Learned estimates of DFT results for materials that may not exist

ML-r2SCAN with HSE06's shift predicts that amorphous Al68Ge16Zr16 oxide (remark: a learned potential made the glass; this method failed a lab check) has an estimated Tauc gap of 5.38 eV.
ML-r2SCAN with HSE06's shift predicts that amorphous Si52Hf22Al18Zr8 oxide (remark: a learned potential made the glass; this method failed a lab check) has an estimated Tauc gap of 5.90 eV.